Neural-network predictions (not simulated directly)

BaMg2NiZn (space group P4/mmm), (001) surface; ML-r²SCAN; work function φ 2.49 eV
amorphous Si73Ba27 oxynitride with 48% N; ML-r2SCAN+rVV10 (remark: a learned potential made the glass); ΔEf -2.15 eV per atom
CaMgPb2 (space group Cmcm); ML-r²SCAN; rigidity modulus 14.7 GPa
Lu3Fe6Ag2Sn3O20 (space group Amm2); ML-HSE; estimated bandgap 1.24 eV
CaAg2Cu (space group P-6, hexagonal); ML-r²SCAN; estimated bandgap 0.00 eV
C7H17MgO10 (space group P21, monoclinic); ML-r2SCAN+rVV10; me* 12.2 m0
Mg4SnB2 (space group Amm2, orthorhombic); ML-r²SCAN; rigidity modulus 39.2 GPa
SiB3 (space group Imma, orthorhombic), Na interstitial defect, in the growth that favours it most; ML-r2SCAN with HSE06 band edges (remark: further charges may be stable); formation energy for EF in the middle of the band gap 1.17 eV
PbMoF5 (space group C2/c, monoclinic); ML-HSE; high-frequency dielectric constant ε∞ 2.66
Mg6In3S4O2 (space group P-3m1); ML-r²SCAN; estimated bandgap 0.00 eV
ordered Ga0.5Al0.5N (space group Pmc21, orthorhombic), Si on the Ga site; ML-HSE (remark: further charges may be stable); donor level (+/0) above Ev 4.36 eV
Mg2ZnCdPbO6 (space group Imma, orthorhombic); ML-r2SCAN+rVV10; ΔEf -1.89 eV per atom